Machine-learning estimates, not calculations

ML-HSE06 run on zinc-blende GaAs, nearest-neighbor pair of interstitial hydrogen and silver in place of one gallium atom finished: binding energy at E_F = mid-gap = 1.25 eV